ML estimates for known or invented materials (not calculations):

## NbO(VO4) (P4/n, #85), Rh at the vanadium position
ML-r2SCAN with HSE06 band edges results
remark: further charges may be stable
acceptor ionization energy (0/−): 1.97 eV

## junction between In0.9375Ga0.0625As0.1875Sb0.8125 and In0.1875Al0.8125As, pseudomorphic on GaAs0.625Sb0.375(001)
ML-HSE06 + SOC results
remark: this method failed a lab check
VBM of the first layer relative to the second layer: 1.45 eV

## Ru(0001) on Ti-ended Ti2AlN(0001) (211 MAX structure)
ML-r2SCAN+rVV10 results
remark: this method failed a lab check
work of interfacial separation per unit area: 6.09 J m-2

## amorphous zirconium hafnium niobium oxide (Zr0.62Hf0.29Nb0.09O2.045)
ML-r2SCAN results
remark: a learned potential made the glass
ε(0): 22.7

## amorphous Nb-Ni-Ta-Zr alloy (32 at.% Ni, 13 at.% Ta and 6 at.% Zr, balance Nb)
ML-r2SCAN results
remark: a learned potential made the glass; the modulus is about 15% above a fully relaxed glass's
elastic modulus: 116 GPa

## Mg2HfRh2 (P1, #1)
ML-r2SCAN results
enthalpy of formation: -0.64 eV/atom

## β-Al0.5In0.5GaO3/β-Al1.5In0.25Ga0.25O3 on β-Al1.25In0.25Ga0.5O3(−201)
an ML model of a dielectric-dependent hybrid + SOC results
remark: this method failed a lab check
CBM of the second layer relative to the first layer: 0.94 eV

## Ba3CaZr3Pa2N10 (P23, #195)
ML-HSE06 results
predicted electronic band gap: 2.42 eV

## Li2Zn2Ag2SnGeS8 (Pmn21)
ML-r2SCAN results
remark: without LO-TO splitting
maximum zone-center phonon frequency (no LO-TO splitting): 421 cm^-1

## (001)-oriented NbZnAl2 surface (I-4m2, #119)
ML-r2SCAN results
surface energy γ: 2.00 J m-2

## (011)-oriented Al2Fe7Pd17 surface (Immm, #71)
ML-r2SCAN results
work function φ: 4.54 eV

## InSrMn (Fmm2)
ML-r2SCAN results
enthalpy of formation: -0.27 eV/atom